formula, space group, theory, predicted minimum direct band gap [eV]
Na2CoSi3O8, P1, ML-r²SCAN+U, 3.6
CuSi2AgAu2Se6, P-1, ML-r²SCAN+rVV10, 1.5
Be8SiGe3Se16, I-42m, ML-hybrid DFT (HSE06), 2.1
Sr2OSe, Cmcm, ML-r²SCAN+rVV10, 2.6
RbLa(SeO4)2, P21/c, ML-DFT (r2SCAN), 4.9
NaTl2VS4, I-42m, ML-hybrid DFT (HSE06), 2.4
Na5Zn2Sn3Br15, R-3, ML-hybrid DFT (HSE06), 3.5
RbNaOsF6, P312, ML-hybrid DFT (HSE06), 2.5
CsMnO, I4/mmm, ML-hybrid DFT (HSE06), 1.8
MgMn2GeO6, P2/c, ML-DFT (r2SCAN), 1.0
Mg4Cd2Hg3Te3Se6, P-1, ML-r²SCAN+rVV10, 1.2
BaTi3V4O17, Cmcm, ML-hybrid DFT (HSE06), 3.8
Mg2Co(TeO3)3, P-1, ML-r²SCAN+U, 3.2
MgCdScAlSe5, R3m, ML-hybrid DFT (HSE06), 1.8
CuNb4O11, P-1, ML-DFT (r2SCAN), 1.5
Lu3AlTe6, Cmc21, ML-r²SCAN+rVV10, 1.4
AlH3SiCO3, R-3, ML-DFT (r2SCAN), 6.1
Zr2CdPbBr12, R-3, ML-r²SCAN+U+rVV10, 3.0
Na4CaCl6, P42/mbc, ML-r²SCAN+rVV10, 6.0
Cs9K3Rb6As4P2, P3m1, ML-hybrid DFT (HSE06), 0.8
BaAu3GaS4, Pc, ML-hybrid DFT (HSE06), 2.4
CsTa2(As3O10)(AsO4)2, P-1, ML-hybrid DFT (HSE06), 5.1
BaMoO4, I41/a, ML-hybrid DFT (HSE06), 5.7
HgS2, Pbca, ML-hybrid DFT (HSE06), 1.8
K2MoOS3, Immm, ML-hybrid DFT (HSE06), 2.0
Ba3Al2Ge4O14, P321, ML-hybrid DFT (HSE06), 5.3
Rb3BiCl6, R-3c, ML-r²SCAN+U+rVV10, 4.4
Rb6Li2La2GeBr8F2, P-3m1, ML-hybrid DFT (HSE06), 1.9
BaSnTe2, I41/amd, ML-r²SCANh, 1.7
KZn4As3, P4/mmm, ML-GW (G0W0 from HSE06), 1.0
SrPt3O6, C2/m, ML-hybrid DFT (HSE06), 2.3
BaLaAuTe3, Cmcm, ML-r²SCAN+rVV10, 1.3